Rough figures, taken from calculations and perturbed at random

Calculations on S interstitial migration in orthorhombic disilicon dinitride oxide (q=0) with approximate HSE06 yield a barrier to migration in the [0 0 1] direction of 0.9 eV.
Calculations on Ru interstitial migration in 3C-carborundum (q=+2) with approximate HSE06 yield an E$_{mig}$ for 3D diffusion of 3.45 eV.
Calculations on Cl interstitial migration in θ-aluminium oxide (q=+1) with approximate r2SCAN yield a barrier to migration in the [0 1 0] direction of 0.08 eV.
With approximate r2SCAN, we obtain for B-vacancy-assisted migration of B-site Ti in zinc-blende boron nitride (q=-2) an E$_{mig}$ for 3D diffusion of 5.17 eV.